{"compound": "Mo₃O₅", "space_group": "C2/c", "system": "at T = 300 K", "method": "ML-r2SCAN+U", "wavenumber below which vibrational modes carry 50% of the heat current [cm^-1]": 76.3}
{"compound": "AgZnInSe3", "space_group": "Cm", "system": "at 300 K", "method": "ML-r2SCAN+rVV10", "wavenumber below which vibrational modes carry 50% of the heat current [cm^-1]": 30.2}